Surrogate-model predictions

Q: What does ML-predicted DFT (r2SCAN) give for zinc-vacancy-assisted migration of zinc-site manganese in zinc selenide (q = -1)?
A: The migration barrier is 1.4 eV.

Task: estimate the ML-predicted DFT (r2SCAN) result for tungsten hopping between interstitial positions in bixbyite indium oxide (Ia-3) (q = +4).
Answer: migration barrier 1.77 eV

Q: What does estimated DFT (r2SCAN) give for iridium-vacancy-assisted migration of iridium-site oxygen in iridium?
A: The migration barrier is 1.53 eV.

Task: estimate the ML-predicted DFT (r2SCAN) result for antimony hopping between interstitial positions in β-gallium oxide (C2/m) (q = -1).
Answer: migration barrier 0.62 eV

Q: What does ML-estimated DFT (r2SCAN) give for silicon-vacancy-assisted migration of silicon-site oxygen in 3C-silicon carbide (F-43m) (q = -2)?
A: The migration barrier is 4.78 eV.

Q: What does ML-DFT (r2SCAN) give for silver hopping between interstitial positions in rutile titanium dioxide (P4<sub>2</sub>/mnm) (q = +3)?
A: The migration barrier is 0.66 eV.

Task: estimate the estimated DFT (r2SCAN) result for Zr migration by the interstitial mechanism in LiTaO3 (R3c) (rhombohedral, charge +4).
Answer: migration barrier 3.5 eV

Task: estimate the ML-estimated DFT (r2SCAN) result for antimony hopping between interstitial positions in rutile germanium dioxide (P4<sub>2</sub>/mnm) (q = +3).
Answer: migration barrier 1.78 eV

Q: What does ML-DFT (r2SCAN) give for copper hopping between interstitial positions in germanium (q = 0)?
A: The migration barrier is 0.13 eV.

Task: estimate the ML-predicted hybrid DFT (HSE06) result for gallium hopping between interstitial positions in tetragonal zirconia (P4<sub>2</sub>/nmc) (q = +1).
Answer: migration barrier 1.56 eV

Task: estimate the ML-predicted hybrid DFT (HSE06) result for Co migration by the interstitial mechanism in AlAs (F-43m) (zinc-blende, charge +2).
Answer: migration barrier 0.7 eV

Task: estimate the ML-estimated DFT (r2SCAN) result for tungsten hopping between interstitial positions in rutile tin dioxide (P4<sub>2</sub>/mnm) (q = +2).
Answer: migration barrier 1.41 eV

Q: What does ML-predicted DFT (r2SCAN) give for iron hopping between interstitial positions in zircon-type hafnium silicate (I4<sub>1</sub>/amd) (q = +1)?
A: The migration barrier is 0.45 eV.

Q: What does ML-predicted hybrid DFT (HSE06) give for antimony hopping between interstitial positions in wurtzite beryllium oxide (P6<sub>3</sub>mc) (q = +1)?
A: The migration barrier is 1.39 eV.

Q: What does surrogate DFT (r2SCAN) give for chromium hopping between interstitial positions in θ-alumina (C2/m) (q = +2)?
A: The migration barrier is 0.71 eV.

Task: estimate the ML-estimated hybrid DFT (HSE06) result for Ta migration by the interstitial mechanism in Si (Fd-3m) (diamond-cubic, charge +2).
Answer: migration barrier 2.36 eV

Q: What does surrogate DFT (r2SCAN) give for phosphorus hopping between interstitial positions in magnesium oxide (q = +5)?
A: The migration barrier is 3.38 eV.

Q: What does ML-DFT (r2SCAN) give for carbon hopping between interstitial positions in α-quartz silica (P3<sub>2</sub>21) (q = -2)?
A: The migration barrier is 2.06 eV.

Task: estimate the surrogate DFT (r2SCAN) result for manganese hopping between interstitial positions in monoclinic hafnium oxide (P2<sub>1</sub>/c) (q = 0).
Answer: migration barrier 2.68 eV

Q: What does surrogate hybrid DFT (HSE06) give for silver hopping between interstitial positions in orthorhombic disilicon dinitride oxide (Cmc2<sub>1</sub>) (q = -1)?
A: The migration barrier is 0.56 eV.

Task: estimate the ML-predicted DFT (r2SCAN) result for Be migration by the vacancy mechanism in BAs (F-43m) (zinc-blende, on B's site, paired with a vacancy of B, charge -4).
Answer: migration barrier 3.37 eV

Task: estimate the estimated DFT (r2SCAN) result for Si migration by the vacancy mechanism in AlN (P63mc) (wurtzite, on N's site, paired with a vacancy of N, charge +2).
Answer: migration barrier 3.7 eV

Q: What does ML-estimated DFT (r2SCAN) give for As migration by the interstitial mechanism in C (Fd-3m) (diamond-cubic, charge +3)?
A: The migration barrier is 3.69 eV.

Q: What does ML-DFT (r2SCAN) give for sulfur hopping between interstitial positions in β-silicon nitride (P6<sub>3</sub>/m) (q = +2)?
A: The migration barrier is 0.79 eV.